compound  symmetry  method  result
Cu3Ti8C16  C2/m  ML-r²SCAN  atomic volume 10.0 Å3/atom
Ti4VGaPN3  P63mc  ML-r²SCAN  vibrational Helmholtz energy A_vib at 1000 K -208 meV/atom
Ta10V5Fe3W6  P3m1  ML-r²SCAN  Young's modulus 235 GPa
LaPd4Ga8  I4/mmm  ML-r²SCAN  bare Drude plasma energy 4.5 eV